These calculated values have been blurred a little, so none is exact

We ran approximate r2SCAN on interstitial P atoms in the +3 charge state in GeO2 (P42/mnm) (rutile) and found that its kinetic barrier to long-range diffusion (in all three dimensions) is 3.51 eV.

When vacancy-mediated cadmium diffusion in ZnO (P63mc) (wurtzite, on Zn's site, paired with a vacancy of Zn, charge -2) is calculated with approximate r2SCAN, the migration barrier (in all three dimensions) is 1.15 eV.

We ran approximate HSE06 on As interstitial with charge +1 in GaP (zinc-blende) and found that its migration enthalpy (in all three dimensions) is 1.39 eV.